Surrogate-model predictions

Compound; Space group; System; Functional; Result
corundum (Al₂O₃); -; tellurium–tin complex (Te_O–Sn_Al); ML-HSE06; binding energy (positive if bound) for neutral pair from neutral constituents 0.62 eV
monoclinic HfO2; P21/c; Na on Hf's site next to a vacancy of O; surrogate HSE06; binding energy (positive if bound) for neutral pair from neutral constituents 6.95 eV
3C-GaP; -; hydrogen–chlorine complex (Hᵢ–Cl_P); ML-predicted HSE06; binding energy (positive if bound) for Cl_P⁺² + Hᵢ⁺¹ → (Cl_P-Hᵢ)⁺³ -0.62 eV
zinc-blende GaAs; -; iron–carbon complex (Feᵢ–C_As); ML-HSE06; binding energy (positive if bound) for EF = Ev + Eg/2 0.52 eV
β-Ga2O3; C2/m; Hf on Ga's site next to interstitial Li; ML-predicted HSE06; binding energy (positive if bound) for Hf_Ga⁺¹ + Liᵢ⁺¹ → (Hf_Ga-Liᵢ)⁺² -0.39 eV
2H-MoS₂; -; cobalt–chlorine complex (Coᵢ–Cl_S); estimated HSE06; binding energy (positive if bound) for Cl_S⁰ + Coᵢ⁰ → (Cl_S-Coᵢ)⁰ 0.29 eV
2H-WS₂; -; fluorine–manganese complex (Fᵢ–Mn_W); ML-predicted HSE06; binding energy (positive if bound) for Mn_W⁺¹ + Fᵢ⁻¹ → (Mn_W-Fᵢ)⁰ 0.56 eV
Si2N2O; Cmc21; P on Si's site next to interstitial Cu; surrogate HSE06; binding energy (positive if bound) for P_Si⁺¹ + Cuᵢ⁺¹ → (P_Si-Cuᵢ)⁺² -0.76 eV
α-quartz SiO2; P3221; As on O's site next to interstitial O; surrogate HSE06; binding energy (positive if bound) for As_O⁺² + Oᵢ⁺¹ → (As_O-Oᵢ)⁺³ 4.3 eV
diamond cubic Si; -; defect pair of interstitial vanadium and a substitutional arsenic atom; ML-HSE06; binding energy (positive if bound) for As_Si⁺¹ + vanadiumᵢ⁰ + e⁻ → (As_Si-vanadiumᵢ)⁰ 0.49 eV
Cu₂O; Pn3̄m; hydrogen–zirconium complex (Hᵢ–Zr_Cu); ML-predicted HSE06; binding energy (positive if bound) for neutral pair from neutral constituents 1.32 eV
beta-SiC; -; nickel–germanium complex (Ni_C–Ge_Si); surrogate HSE06; binding energy (positive if bound) for Ge_Si⁰ + Ni_C⁻² → (Ge_Si-Ni_C)⁻² 0.03 eV
wurtzite ZnO; P63mc; Cu on Zn's site next to Nb on Zn's site; ML-predicted HSE06; binding energy (positive if bound) for neutral pair from neutral constituents 0.6 eV
monoclinic ZrO2; P21/c; Hf on Zr's site next to interstitial vanadium (V, which isn't a vacancy); surrogate HSE06; binding energy (positive if bound) for Hf_Zr⁰ + vanadiumᵢ⁺³ → (Hf_Zr-vanadiumᵢ)⁺³ 0.07 eV
romarchite (SnO); -; vacancy–scandium complex (V_O–Sc_Sn); surrogate HSE06; binding energy (positive if bound) for neutral pair from neutral constituents 0.54 eV
A-La₂O₃; -; silicon–carbon complex (Si_O–C_O); ML-HSE06; binding energy (positive if bound) for neutral pair from neutral constituents 2.89 eV
2H-AlN; -; nitrogen–vacancy complex (Nᵢ–V_Al); ML-estimated HSE06; binding energy (positive if bound) for V_Al⁺¹ + Nᵢ⁺¹ → (V_Al-Nᵢ)⁺² 3.84 eV
cubic Y₂O₃; -; chlorine–calcium complex (Cl_O–Ca_Y); ML-HSE06; binding energy (positive if bound) for Ca_Y⁰ + Cl_O⁺¹ → (Ca_Y-Cl_O)⁺¹ 0.76 eV
bromellite (BeO); -; selenium–fluorine complex (Se_O–F_O); surrogate HSE06; binding energy (positive if bound) for F_O⁺¹ + Se_O⁺¹ → (F_O-Se_O)⁺² -0.35 eV
zinc-blende SiGe; F-43m; As on Si's site next to In on Si's site, an ordered alloy; surrogate HSE06; binding energy (positive if bound) for neutral pair from neutral constituents 1.39 eV
anatase TiO₂; -; nitrogen–calcium complex (Nᵢ–Ca_Ti); estimated HSE06; binding energy (positive if bound) for neutral pair from neutral constituents 2.87 eV
α-Ge; -; phosphorus–beryllium complex (P_Ge–Be_Ge); estimated HSE06; binding energy (positive if bound) for Be_Ge⁻² + P_Ge⁺¹ → (Be_Ge-P_Ge)⁻¹ 0.74 eV
beta-Si₃N₄; -; vacancy–vacancy complex (V_N–V_N); ML-HSE06; binding energy (positive if bound) for V_N⁺¹ + V_N⁺³ → (V_N-V_N)⁺⁴ -0.97 eV
wurtzite GaN; P63mc; Si on Ga's site next to interstitial Li; ML-HSE06; binding energy (positive if bound) for Si_Ga⁺¹ + Liᵢ⁺¹ → (Si_Ga-Liᵢ)⁺² -0.5 eV
h-BN; P6₃/mmc; sodium–oxygen complex (Naᵢ–O_N); surrogate HSE06; binding energy (positive if bound) for n-type limit, EF = Ec 1.69 eV
HfZrO₄; Pc; phosphorus–lithium complex (P_Hf–Li_Hf), ordered alloy structure; ML-predicted HSE06; binding energy (positive if bound) for Li_Hf⁻³ + P_Hf⁺¹ → (Li_Hf-P_Hf)⁻² 1.13 eV
InGaZnO₄; P2/m; tungsten–niobium complex (W_Ga–Nb_Zn), ordered alloy structure; ML-HSE06; binding energy (positive if bound) for Nb_Zn⁺³ + W_Ga⁺³ → (Nb_Zn-W_Ga)⁺⁶ -2.06 eV
C; Fd3̄m; fluorine–magnesium complex (Fᵢ–Mg_C); ML-estimated HSE06; binding energy (positive if bound) for Mg_C⁻² + Fᵢ⁻¹ → (Mg_C-Fᵢ)⁻³ -1.09 eV
MgO; Fm3̄m; lithium–scandium complex (Liᵢ–Sc_Mg); ML-estimated HSE06; binding energy (positive if bound) for neutral pair from neutral constituents 0.55 eV
α-CaF₂; -; hydrogen–titanium complex (Hᵢ–Ti_Ca); surrogate HSE06; binding energy (positive if bound) for Ti_Ca⁺² + Hᵢ⁺¹ → (Ti_Ca-Hᵢ)⁺³ -0.43 eV
ceria (CeO₂); Fm3̄m; vacancy–hafnium complex (V_O–Hf_Ce); surrogate HSE06; binding energy (positive if bound) for Hf_Ce⁰ + V_O⁺² → (Hf_Ce-V_O)⁺² 0.43 eV